# Machine-learning estimates for real and hypothetical materials (not simulated directly)

crystal	theory	interface dipole [eV]
P21/c La2Si2O7(011) on R-3c NdAlO3(11-20), fit 3	ML-r2SCAN+rVV10	-2.13
orthorhombic LiB3O5(100) on top of hexagonal ZnO(0001)A	ML-r2SCAN+rVV10	0.81